Surrogate-model predictions

According to ML-r2SCAN+rVV10, a hexagonal LaGa2(10-11)/orthorhombic Ag3Sn(100) junction has a W_sep of 1.65 J m-2.
According to ML-r2SCAN+rVV10, a cubic ZnCr2O4(111)/orthorhombic OsSb2(010) junction has a W_sep of 1.19 J m-2.